At the ML-r²SCAN0 level, Sr16O15H (space group P-43m, cubic) shows a predicted electronic band gap of 0.10 eV.

According to ML-r2SCAN, CaY3Mg3In6Ag3 (space group P4/mmm) has a ħω_p of 4.26 eV.